Task: estimate the ML-r²SCAN+rVV10 result for KLiPbS2 in C2/m.
Answer: electron effective mass m* 0.46 m_e

Q: What does ML-r²SCAN+rVV10 give for rhombohedral Cs₂Na₂HgBi₂ in R3̄m?
A: The electron effective mass m* is 0.205 m_e.

Task: estimate the ML-r²SCAN+rVV10 result for rhombohedral NaIn₅Se₈ in R3.
Answer: electron effective mass m* 0.151 m_e

Q: What does ML-r²SCAN give for monoclinic CaAlNbO₅ in C2/c?
A: The electron effective mass m* is 1.46 m_e.